Rough figures, taken from calculations and perturbed at random.

Modelling the 2D heterostructure BiBrTe/MoS2 with approximate r²SCAN+rVV10 with HSE06 band edges, one finds that the conduction band discontinuity ΔE_c (positive if higher in BiBrTe) is about -0.22 eV.
For a system consisting of the 2D heterostructure HfS3/BiITe, the approximate r²SCAN+rVV10 with HSE06 band edges conduction band discontinuity ΔE_c (positive if higher in HfS3) is -0.45 eV.
Entry for the 2D heterostructure WTeS/HgI2: approximate r²SCAN+rVV10 with HSE06 band edges conduction band discontinuity ΔE_c (positive if higher in WTeS) = about -0.71 eV.
For the 2D heterostructure PtS2/PbI2, the conduction band discontinuity ΔE_c (positive if higher in PtS2) expected from approximate r²SCAN+rVV10 with HSE06 band edges is about -0.08 eV.
At the approximate r²SCAN+rVV10 with HSE06 band edges level, the conduction band discontinuity ΔE_c (positive if higher in BiOCl) for the 2D heterostructure BiOCl/PbI2 is about -0.45 eV.
Within approximate r²SCAN+rVV10 with HSE06 band edges, the conduction band discontinuity ΔE_c (positive if higher in WSeTe) for the 2D heterostructure WSeTe/WSi2N4 comes to about -0.30 eV.
Result for the 2D heterostructure InSe/ZrNCl, approximate r²SCAN+rVV10 with HSE06 band edges level, conduction band discontinuity ΔE_c (positive if higher in InSe): about 0.3 eV.
The approximate r²SCAN+rVV10 with HSE06 band edges number for the conduction band discontinuity ΔE_c (positive if higher in HfSe3) of the 2D heterostructure HfSe3/BiOBr is 0.4 eV.
If approximate r²SCAN+rVV10 with HSE06 band edges is used for the 2D heterostructure MoSTe/InSe, the resulting conduction band discontinuity ΔE_c (positive if higher in MoSTe) is about 1.14 eV.
Applied to the 2D heterostructure WSi2N4/MoSi2N4, approximate r²SCAN+rVV10 with HSE06 band edges gives the conduction band discontinuity ΔE_c (positive if higher in WSi2N4) as about 0.26 eV.
Turning to ZrSe2 on BiITe, the approximate r²SCAN+rVV10 with HSE06 band edges conduction band discontinuity ΔE_c (positive if higher in ZrSe2) amounts to about -0.14 eV.
